Predictions of a model fitted to DFT for known or invented materials (not simulated directly):

Y6O (space group P-31m), (11-21) surface / ML-r2SCAN+rVV10 / work function φ: 3.26 eV